ML-DFT-r2SCAN predicts that V4RuPt7 [Cmm2, #35] has a minimum unscreened ħω_p over polarizations of 2.24 eV. ML-r2SCAN shifted to the HSE06 gap gives La10Bi8O27 [P1, #1] a photovoltaic efficiency limit of a 0.5 μm film from direct optical transitions of 6.8 %.